# Machine-learning estimates for known or invented materials (not simulated directly)

[ML-PBEsol+SOC] Ta3B2Ir6Os6 (#63): intrinsic resistivity at 300 K = 39 μΩ-cm
[ML-hybrid DFT (HSE06)] wurtzite BSb, antimony-on-boron antisite defect (remark: further charges may be stable): (+/0) charge transition level above the VBM = 0.8 eV
[ML-r²SCAN+rVV10 with HSE06 band edges] interface between Zn(0001) and PbO(001): Schottky barrier to the conduction band = 0.9 eV
[ML-HSE06+SOC] In0.5625Al0.0625Ga0.375As/InAsP (87.5% P) heterojunction (substrate: InP(001)) (remark: this method failed a lab check): electron barrier from the first layer into the second layer = 0.2 eV
[ML-HSE06+SOC] InAsSb (6.25% Sb)/AlAsSb (75% Sb) heterojunction (substrate: InP(001)) (remark: this method failed a lab check): hole barrier from the first layer into the second layer = 0.0 eV
[ML-DFT (r2SCAN)] crystalline Ni3W deposited on HfO2, interfacial oxygen 2 nm⁻² (remark: a learned potential made the glass): unrelaxed W_sep = 2.8 J/m2
[ML-DFT (PBEsol)] BaPd4O5 (#87): shear modulus G = 38 GPa
[ML-r²SCAN with HSE06 band edges] Al2Ge2O7 (C2/c), Mg on Al's site (remark: further charges may be stable): (0/−) charge transition level above the VBM = 1.8 eV
[ML-r²SCAN+U and HSE06] NiFe2O4 (#141): ε(0) = 14
[ML-r²SCAN with HSE06 band edges] BePt4S5 (#119), platinum-on-beryllium antisite defect (remark: further charges may be stable): (+/0) charge transition level above the VBM = 0.5 eV
[ML-DFT (r2SCAN)] TmO_x-inserted amorphous SiO2/HfO2 at a cation dose of 10.9×10¹⁴ cm⁻² (remark: a learned potential made the glass; this method failed a lab check; the HfO2 is largely crystalline): ΔVt = -0.24 V
[ML-DFT (r2SCAN)] (10-13) Li3CuSn6Te11 surface (#164): work function φ = 4.9 eV
[ML-DFT (r2SCAN)] amorphous Ni62W23In15 (remark: a learned potential made the glass; the modulus is about 15% above a fully relaxed glass's): E-modulus = 123 GPa
[ML-DFT (r2SCAN)] As-doped Al at 750 K: Gibbs energy of GB segregation = -0.5 eV
[ML-r²SCAN, quasi-harmonic to first order] Li2PbGeS3 (#160): average linear CTE at room temperature (r2SCAN) = 22 ppm/K
[ML-r²SCAN+rVV10] Fm-3m Pb(100) on P42/mnm RuO2(100), fit 2 (remark: this method failed a lab check): interfacial work of separation = 1.4 J/m2
[ML-DFT (r2SCAN)] Ti3SbN (#161): intrinsic resistivity at 300 K = 78 μΩ-cm
[ML-r²SCAN with HSE06 band edges] LaNb3O6 (#182), tungsten atom occupying a lanthanum lattice site (remark: further charges may be stable): (+/0) charge transition level above the VBM = 0.7 eV
[ML-r²SCAN with HSE06 band edges] BaHfN2 (#129), zirconium atom occupying a hafnium lattice site, in the growth that favours it most (remark: further charges may be stable): defect formation enthalpy with the Fermi energy at midgap = 0.2 eV
[ML-HSE06+SOC] In0.5Ga0.5As/Hg0.1875Cd0.8125Se on GaAs(110) (remark: this method failed a lab check): hole barrier from the first layer into the second layer = 0.5 eV
[ML-DFT (r2SCAN)] AgGeCd4Se8 (P21/m): shear modulus G = 14 GPa
[ML-DFT (r2SCAN)] amorphous Zr-Hf-Si-O (cation ratio Zr:Hf:Si = 54:41:5) (remark: a learned potential made the glass): static dielectric constant = 21
[ML-r²SCAN0] RbF (#225): high-frequency dielectric constant = 2.0
[ML-r²SCAN+rVV10] amorphous Ge-In-Te-Mg (27 at.% In, 25 at.% Te and 7 at.% Mg, balance Ge) (remark: a learned potential made the glass): E-modulus = 48 GPa